# Estimates from a network trained on simulations for real and hypothetical materials (not simulated directly)

Q: What does ML-r2SCAN+U give for ZrSeO4 (Pnma)?
A: The longitudinal sound speed is 5.04 km/s.